Surrogate-model predictions

cubic gallium(III) phosphide, substitutional Nb impurity at the Ga site paired with a substitutional F impurity at the P site (NbGa–FP)
functional: surrogate HSE06
E_b (F_P^{•} + Nb_Ga^{×} -> (F_P-Nb_Ga)^{•}, positive if bound): 0.93 eV

c-silicon, Li interstitial defect paired with a Cr interstitial defect (Li_i–Cr_i)
functional: surrogate HSE06
E_b (Fermi energy at the conduction band edge, positive if bound): 0.34 eV

wurtzite gallium(III) nitride, Ga self-interstitial paired with a F interstitial defect (Ga_i–F_i)
functional: ML-predicted HSE06
E_b (F_i′ + Ga_i^{•••} -> (F_i-Ga_i)^{••}, positive if bound): 2.25 eV

baddeleyite (zirconium dioxide), substitutional Sc impurity at the Zr site paired with a substitutional B impurity at the Zr site (ScZr–BZr)
functional: ML-estimated HSE06
E_b (B_Zr^{•} + Sc_Zr^{×} -> (B_Zr-Sc_Zr)^{•}, positive if bound): 1.13 eV